Neural-network predictions for real and hypothetical materials.

| Compound | Space group | Method | Remark | Result |
|---|---|---|---|---|
| CsAl(BH4)4 | C2221 | ML-r2SCAN | - | electronic permittivity 2.27 |
| amorphous Ni-Co-Zr alloy (17 at.% Co and 15 at.% Zr, balance Ni) | - | ML-r2SCAN | a learned potential made the glass | density 8.61 g/cm³ |
| Ba0.5Ca0.5TiO3–AgTaO3 heterointerface, strained to La0.5Bi0.5GaO3 (001) | - | an ML model of a dielectric-dependent hybrid+SOC | this method failed a lab check | hole barrier from the first layer into the second -0.43 eV |
| Cu3Zn2Sb2Cl2 | Pm-3m | ML-r2SCAN | - | bulk modulus 54 GPa |
| Ca0.5Pb0.5TiO3/SrSnO3 on KTaO3(001) | - | an ML model of a dielectric-dependent hybrid+SOC | this method failed a lab check | electron barrier from the first layer into the second 0.19 eV |
| C24F38N8O8 | P-1 | ML-r2SCAN+rVV10 | - | hole mass 15.6 m_e |
| NaKGeO3 | P2_1/m | ML-r2SCAN | - | hole mass 5.6 m_e |
| Y5AsP4 | R-3m | ML-r2SCAN | - | energy of formation -1.87 eV/atom |